Within ML-DFT (r2SCAN), GaSc$_2$Sr$_3$Sb$_5$ in R3, No. 146 is found to have a transverse sound speed of 2.03 km/s.

CuLa$_4$AsSe$_2$ in P2/m, No. 10 was studied in ML-r²SCAN+rVV10, where its transverse sound speed equals 2.19 km/s.